Surrogate-model predictions

Task: estimate the ML-estimated r2SCAN+rVV10 result for tetragonal YSi2(001)/cubic KCl(100) (remark: this method failed a lab check: work of separation).
Answer: work of separation 0.27 J/m^2

Task: estimate the ML-estimated r2SCAN+rVV10 result for orthorhombic CaSnO3(010)/tetragonal ZnSnP2(100).
Answer: work of separation 1.01 J/m^2

Q: What does ML-estimated r2SCAN+rVV10 give for cubic Rb3AuO(100)/cubic GaAs(100)?
A: The work of separation is 1.36 J/m^2.

Q: What does ML-estimated r2SCAN+rVV10 give for trigonal Ag2F(10-10)/orthorhombic PtSi(100)?
A: The work of separation is 2.8 J/m^2.

Task: estimate the ML-estimated r2SCAN+rVV10 result for A15 W(100)/β-Ta2N(10-10).
Answer: work of separation 5.81 J/m^2

Task: estimate the ML-estimated r2SCAN+rVV10 result for hexagonal NbN(10-10)/tetragonal BaCu2O2(101) (remark: this method failed a lab check: work of separation).
Answer: work of separation 0.87 J/m^2

Task: estimate the ML-estimated r2SCAN+rVV10 result for P4/nmm AcOCl(001) on Pnnm CaCl2(100).
Answer: work of separation 0.51 J/m^2

Q: What does ML-estimated r2SCAN+rVV10 give for orthorhombic BiInO3(110)/cubic antiperovskite K3OI(100)?
A: The work of separation is 1.32 J/m^2.